Ba$_2$MgB$_6$O$_{12}$ (space group P$\bar{1}$) was studied in ML-r²SCAN, where its bulk elastic modulus equals 57 GPa.